Estimates for ideal, clean interfaces

tetragonal Ta5Si3(101) deposited on tetragonal MoO2(100) by estimated r2SCAN+rVV10 -> work of separation 3.2 J/m²
hexagonal Zr5Al3C(10-10) deposited on tetragonal BiOI(001) by estimated r2SCAN+rVV10 (remark: this method failed a lab check: work of separation) -> work of separation 0.6 J/m²
Fd-3m LaRh2(100) on I-4 Cu2ZnGeTe4(001) by estimated r2SCAN+rVV10 (remark: this method failed a lab check: work of separation) -> work of separation 2.4 J/m²
hexagonal Ta2GaC(0001) deposited on Mn5Si3-type Y5Si3(10-10) by estimated r2SCAN+rVV10 -> work of separation 3.8 J/m²
fcc Cu(110) deposited on D03 LaMg3(100) by estimated r2SCAN+rVV10 -> work of separation 2.3 J/m²
Pm-3m ScAl3(111) on Fm-3m Co2FeAl(110) by estimated r2SCAN+rVV10 -> work of separation 3.4 J/m²
Pm-3m ErMg(100) on P-43m Cu3TaTe4(100) by estimated r2SCAN+rVV10 (remark: this method failed a lab check: work of separation) -> work of separation 1.9 J/m²
orthorhombic Ag2SO4(001) deposited on monoclinic ScAl3N4(010) [wurtzite (11-20)] by estimated r2SCAN+rVV10 -> work of separation 1.6 J/m²
ZrSi2-type HfGe2(010) deposited on monoclinic Nb2Se(100) by estimated r2SCAN+rVV10 -> work of separation 2.1 J/m²
La(111)/fluorite-type NiSi2(111) stack by estimated r2SCAN+rVV10 (remark: this method has passed no lab check, and failed one on pairs that react) -> work of separation 2.8 J/m²
monoclinic BiVO4(110) deposited on scheelite CaWO4(101) by estimated r2SCAN+rVV10 -> work of separation 1.4 J/m²
monoclinic HfSe3(001) deposited on tetragonal Ba2PbO4(110) by estimated r2SCAN+rVV10 -> work of separation 0.4 J/m²
TaN(10-10) (P-62m) deposited on hexagonal TiB2(0001) by estimated r2SCAN+rVV10 -> work of separation 6.1 J/m²
orthorhombic Ni2Ge(001) deposited on CsCl-type NdCd(100) by estimated r2SCAN+rVV10 -> work of separation 3.8 J/m²
I4/mcm Hf2Si(001) on I4/mmm Mn2Au(001) by estimated r2SCAN+rVV10 -> work of separation 3.6 J/m²
Im-3m W(110) on P42/n Hf3Ge(110) by estimated r2SCAN+rVV10 -> work of separation 5 J/m²